Rough figures, taken from calculations and perturbed at random

A nearest-neighbor pair of interstitial Li and a Hf vacancy in monoclinic HfO2 was studied in approximate HSE06 (remark: the host may rearrange around v_Hf–Li_i(+1)), where its +1/-1 charge-state transition energy above the VBM equals 1.06 eV.

C on Al's site next to Ga on Al's site in alpha-Al2O3 (R-3c) was studied in approximate HSE06 (remark: C_Al–Ga_Al(-4) has rearranged away from the named sites; the host may rearrange around C_Al–Ga_Al(-4); C_Al–Ga_Al(-4) may not be converged; C_Al–Ga_Al(-5) can rearrange into a lower defect; C_Al–Ga_Al(-5) has rearranged away from the named sites; the host may rearrange around C_Al–Ga_Al(-5); some electrons of C_Al–Ga_Al(-5) may be the host's own; C_Al–Ga_Al(-5) may not be converged), where its location of ε(-4/-5) above the valence band edge equals 7.43 eV.

Within approximate HSE06, a hydrogen interstitial beside a hafnium vacancy in HfZrO4 (Pc) (an ordered alloy) (remark: the host may rearrange around v_Hf–H_i(+2); a lower state of v_Hf–H_i(+2) may be missing; the host may rearrange around v_Hf–H_i(+1)) is found to have a +2/+1 thermodynamic level (from VBM) of 0.62 eV.

Within approximate HSE06, O substituting for C next to a S atom occupying a C site in 4H-SiC (P63mc) is found to have an energy of the +2/+1 transition above the valence band top of 2.68 eV.